Surrogate-model predictions

Crystal	Functional	Remark	Result
tetragonal MoO2(100) on SrSb2O6(10-11)	surrogate r²SCAN+rVV10	this method failed a lab check: work of separation	separation work 1.2 J/m2
LaTe(100) on TeO2(101)	surrogate r²SCAN+rVV10	this method failed a lab check: work of separation	separation work 2.42 J/m2
SrHg(100) on Sr3P2O8(0001)	surrogate r²SCAN+rVV10	this method failed a lab check: work of separation	separation work 0.4 J/m2
RbDyO2(10-14) on NaErS2(0001)	surrogate r²SCAN+rVV10	-	separation work 0.7 J/m2
NbTe2(10-1) on Nb5Te4(110)	surrogate r²SCAN+rVV10	-	separation work 0.51 J/m2
tetragonal ZrO2(100) on NaO(10-10)	surrogate r²SCAN+rVV10	-	separation work 1.68 J/m2
Au(111) deposited on HfSi2(101)	surrogate r²SCAN+rVV10	this method has passed no lab check, and failed one on pairs that react	ideal work of separation (W_sep) 2.5 J/m2
In(001) on YB2(11-20)	surrogate r²SCAN+rVV10	-	separation work 2.07 J/m2